Output of a DFT surrogate for materials that may not exist:

According to ML-RPBE, a ZnSiAsP(106) slab (I2$_1$2$_1$2$_1$) has an adsorption energy of Cl by RPBE of -0.65 eV. At the ML-DFT (r2SCAN) level, a RbKSnSi$_3$As$_6$(100) slab (C2/c) shows an adsorption energy of NH3 by r2SCAN of -0.70 eV. At the ML-DFT (r2SCAN) level, an ordered LaGe$_{1.5}$Si$_{0.5}$(103) slab (Imm2) shows an adsorption energy of N by r2SCAN of -0.71 eV. According to an ML model of the study of adsorption in HSE06+D4 (starting from r2SCAN's structures), the (111) facet of AgZn$_7$ intermetallic (Fm-3m) has an adsorption energy of F by HSE06+D4 of -0.43 eV. At the ML-BEEF-vdW, on RPBE's structures level, the (201) facet of strontium calcium ruthenium oxide Sr$_3$CaRu$_2$O$_9$ (P2$_1$/c) shows an adsorption energy of CO by BEEF-vdW of -1.07 eV. According to ML-DFT (r2SCAN), the (104) surface of Pt8Sb (I4/mmm) has an adsorption energy of NH3 by r2SCAN of -1.05 eV. At the ML-RPBE level, the (100) facet of copper zinc nitride Cu$_3$ZnN (Pm-3m) shows an adsorption energy of N by RPBE of 1.01 eV. At the ML model of the study of adsorption in HSE06+D4 (starting from r2SCAN+rVV10's structures) level, the (201) surface of Nb4C3 (Cmmm) shows an adsorption energy of CO by HSE06+D4 of -3.01 eV. At the ML-RPBE level, the (104) facet of CaEu$_2$Zn intermetallic (P4/mmm) shows an adsorption energy of H by RPBE of -0.55 eV. At the ML-RPBE level, the (20-1) facet of titanium telluride Ti$_3$Te$_4$ (C2/m) shows an adsorption energy of H by RPBE of 0.45 eV. At the ML-DFT (r2SCAN) level, the (110) facet of MgPd$_2$Al intermetallic (P4/mmm) shows an adsorption energy of H by r2SCAN of -0.46 eV. According to ML-DFT (r2SCAN), the (010) surface of BaRh2SiZn (Cmmm) has an adsorption energy of H by r2SCAN of -0.34 eV. According to an ML model of the study of adsorption in HSE06 (starting from r2SCAN's structures), the (130) facet of vanadium tin carbide V$_4$SnC$_2$ (Cmcm) has an adsorption energy of O by HSE06 of -1.75 eV. According to ML-DFT (r2SCAN), the (11-20) surface of Ni2Ag3PtAu6 (P3m1) has an adsorption energy of O by r2SCAN of 0.99 eV. According to ML-BEEF-vdW, on RPBE's structures, the (01-12) surface of Fe4ZnSn (P-3m1) has an adsorption energy of N by BEEF-vdW of -0.62 eV. According to an ML model of the study of adsorption in HSE06+D4 (starting from r2SCAN's structures), the (100) facet of Au$_2$Pt$_3$ intermetallic (P-1) has an adsorption energy of S by HSE06+D4 of -1.25 eV. At the ML model of the study of adsorption in HSE06 (starting from r2SCAN+rVV10's structures) level, an YGeAsO$_6$(11-21) slab (P312) shows an adsorption energy of CO by HSE06 of -0.67 eV. According to ML-RPBE, the (001) facet of titanium niobium selenide TiNbSe (P4/nmm) has an adsorption energy of O by RPBE of 2.01 eV. According to ML-RPBE, the (100) facet of palladium ruthenium platinum selenide Pd$_3$RuPt$_2$Se$_2$ (Imm2) has an adsorption energy of O by RPBE of 1.33 eV. According to ML-RPBE, the (100) facet of Co$_2$Ni$_2$Pt intermetallic (C2/m) has an adsorption energy of H by RPBE of -0.37 eV. According to ML-BEEF-vdW, on RPBE's structures, the (112) facet of Ru$_2$ZrIn intermetallic (I4/mmm) has an adsorption energy of O by BEEF-vdW of -0.95 eV. At the ML-BEEF-vdW, on RPBE's structures level, the (110) surface of NiRh2 (Immm) shows an adsorption energy of CO by BEEF-vdW of -1.76 eV. According to ML-RPBE, a Sc$_3$Ta$_8$TiC$_4$N$_8$(001) slab (I2$_1$2$_1$2$_1$) has an adsorption energy of C by RPBE of 3.09 eV. At the ML model of the study of adsorption in HSE06 (starting from r2SCAN+rVV10's structures) level, the (001) facet of Mg$_3$RuNi$_4$ intermetallic (Pmmm) shows an adsorption energy of S by HSE06 of -2.34 eV.